Surrogate-model predictions

surrogate HSE06 run on 4H-SiC, Au_C-V_Si complex finished: pair binding energy at total charge -1 = 4.46 eV
ML-HSE06 run on ZrSiO4 [I41/amd], complex of an In atom occupying a Zr site and a Sn_Zr substitution finished: pair binding energy at total charge 0 = 0.09 eV
ML-predicted HSE06 run on hafnon, HfSiO4, W atom occupying a Si site beside substitutional Mg on the Hf sublattice finished: association energy for Mg_Hf(0) + W_Si(+2) → Mg_Hf–W_Si(+2) = 0.4 eV
ML-estimated HSE06 run on periclase (MgO), In substituting for Mg next to the vanadium interstitial finished: E_bind (energy cost of separating the pair) for (In_Mg–vanadium_i)^• formed from In_Mg^• + vanadium_i^× = 0.42 eV